Compound, Symmetry, Case, Theory, Remark, Result
As2CuHfMg2Se2, Cm, at 300 kelvin, ML-r2SCAN meta-GGA, -, lattice thermal conductivity along [001] 2.5 W/m-K
Cu2HgGeS4, Pmn21, V on Cu's site, ML-DD-RSH-CAM, further charges may be stable, donor level (0/+) below E_c 0.1 eV
BaGa4O7, Pmn21, at 300 K, ML-r2SCAN meta-GGA, -, median lifetime of the phonons responsible for heat conduction 2.8 ps
Ni4Pd2ReV, Pmm2, -, ML-r2SCAN meta-GGA, -, plasmonic figure of merit −ε′/ε″ at 633 nm 0.1
YMg2Sc2GaSe8, I-4, -, ML-HSE06 hybrid DFT, -, estimated energy gap including spin-orbit interaction 2.1 eV
CeNa4O8Pu3, R-3m, -, ML-r2SCAN shifted to the HSE06 gap, -, threshold energy for direct absorption of 10 per micrometer 2.5 eV
O6PtTaY, P4_2nm, -, ML-r2SCAN meta-GGA, -, electron effective mass along the c axis 1.1 m_0
BaCaZn, P6_3/mmc, -, ML-r2SCAN meta-GGA, -, longitudinal sound velocity 2.9 km/s
C7H9FN2O2, P6_3/m, -, ML-r2SCAN+rVV10, -, mean acoustic wave velocity 2.3 km/s
cupric metaphosphate (CuP2O6), C2, -, ML-r2SCAN+rVV10, -, hole DOS mass m_dh 11 m_0
P4/mmm NbIr(101) on Pbcn W2C(101), -, -, ML-r2SCAN+rVV10, -, contact potential difference 0.0 eV
CuHfNaS3, Cmcm, at 300 kelvin, ML-r2SCAN meta-GGA, -, median speed of heat-carrying phonons 2.4 km/s
CuNi5, C2/m, -, ML-r2SCAN meta-GGA, -, heat of formation with spin-orbit effects included 0.0 eV atom⁻¹
LaAgPd6O8, Pm-3, -, ML-r2SCAN meta-GGA, -, reflectivity for light of wavelength 550 nm 35 %
Li2Ni12Pt12Sn3V3, P3m1, -, ML-r2SCAN meta-GGA, -, transport spin polarisation 18 %
Cu15Pt2Rh6Au5, P2/c, -, ML-r2SCAN meta-GGA, -, "absorption cross section per particle volume (C_abs/V) for a small sphere immersed in water, 700 to 1350 nm 3.9 μm²/μm³"
BBaNO5, P3_121, -, ML-r2SCAN meta-GGA, -, electronic polarizability 9 Å³ per formula unit
Be2O7Si2Sr, Pmn2_1, -, ML-r2SCAN meta-GGA, -, highest infrared-active longitudinal optical mode frequency 1155 1/cm
Ca3Tb2(SO3)6, R-3c, -, ML-r2SCAN meta-GGA, -, m_n* parallel to the (001) plane 4 m_0
Ga4O7Sr, C2/c, -, ML-r2SCAN meta-GGA, -, ΔE to next CB 2.7 eV
AuNiZn2, Pmmm, -, ML-r2SCAN meta-GGA, -, "minimum principal-axis bare plasma energy ħω_p,min 6.4 eV"
AuKSe3Th, Cmcm, -, ML-r2SCAN+rVV10, -, electron effective mass for density of states calculations 1.2 m_0
Ag2Nb4O12Sr, P1, at 300 kelvin, ML-r2SCAN meta-GGA, -, median speed of heat-carrying phonons 2.3 km/s
HfScTaO6, P42nm, -, ML-r2SCAN meta-GGA, -, glass limit of κ_lat 1.5 W/m-K
H2SSc2Se, P-3m1, -, ML-r2SCAN meta-GGA, -, estimated min. direct gap (incl. SOC) 1.4 eV
LiCaB3O6, Pna21, "(110) surface, from the bulk band edges", ML-HSE06 hybrid DFT, -, EA 0.3 eV
BaO4SnSr, Pbam, -, ML-r2SCAN meta-GGA, -, phonon contribution to the Helmholtz free energy (T = 200 K) 36 meV atom⁻¹
P63/mmc Ti2AlC(0001) on C2/m Nb2Se(001), -, -, ML-r2SCAN+rVV10, -, contact potential difference 1.1 eV
B6Ba3C5Nb3Pt6, I4/mmm, -, ML-r2SCAN meta-GGA, -, resistivity scaling figure of merit ρλ for the best axis 18 ×10⁻¹⁶ Ω m²
HgKRbTe4Ti, P4_32_12, -, ML-r2SCAN+rVV10, -, estimated hydrostatic deformation potential of the lowest direct gap (dE/d ln V) 1.0 eV
B5Mg2Si4Ti, P-6m2, -, ML-r2SCAN meta-GGA, -, mean acoustic wave velocity 6.5 km/s
Li4Ni2Pd2O9, C2/c, -, ML-r2SCAN+U, -, bulk modulus of elasticity 119 GPa